Surrogate-model predictions

* 2H-WS2 [P63/mmc], nearest-neighbour pair of substitutional B on the W site and substitutional C on the W site: ML-HSE06 energy lowering upon pairing, B_W(-2) + C_W(-1) → B_W–C_W(-3) -0.22 eV
* 3C-SiC, nearest-neighbour pair of the S_C substitutional defect and Ta at a site normally held by Si: ML-predicted HSE06 binding energy of the +1 complex -0.04 eV